Values estimated by a neural network for possibly hypothetical materials (not simulated directly):

Zr3Al on amorphous Al2O3 with 2 O/nm² between them; ML-DFT (r2SCAN) (remark: a learned potential made the glass); work of separation W<sub>sep</sub> without relaxation 2.93 J m⁻²
monolayer PdSe2 on Pd(111); ML-r2SCAN+rVV10 with HSE06 band edges (remark: this method failed a lab check); Φ<sub>Bn</sub> 1.03 eV
amorphous Sm<sub>0.8</sub>Ca<sub>0.2</sub>O<sub>1.4</sub>/GaN insulator-semiconductor interface; ML-r2SCAN with hybrid band edges (remark: a learned potential made the glass; this method failed a lab check; 4f levels left out); conduction band offset (CBO, Sm<sub>0.8</sub>Ca<sub>0.2</sub>O<sub>1.4</sub> relative to GaN) 1.22 eV
FeZnSi (P6<sub>3</sub>/mmc, hexagonal); ML-DFT (r2SCAN); estimated bandgap energy 0.00 eV
YCu<sub>2</sub> deposited on AlGaN<sub>2</sub>(0001); ML-DFT (r2SCAN); γ<sub>int</sub> 0.23 J m⁻²
ordered Cd<sub>0.5</sub>Zn<sub>0.5</sub>Al<sub>2</sub>O<sub>4</sub> (F-43m, cubic); ML-DFT (r2SCAN); static k value 9.4
Bi2AlTe2BrCl4 (P-1), (010) surface, from the bulk band edges; ML-r2SCAN+rVV10; VBM depth below vacuum 6.35 eV
CsHoCoSe<sub>3</sub> (Cmcm, orthorhombic); ML-r2SCAN+rVV10 (remark: 4f levels left out); estimated bandgap energy 1.03 eV